Rough figures, taken from calculations and perturbed at random

monoclinic HfO2, Ti on Hf's site next to Y on Hf's site
functional: approximate HSE06
binding energy of the pair in charge state -1: 0.64 eV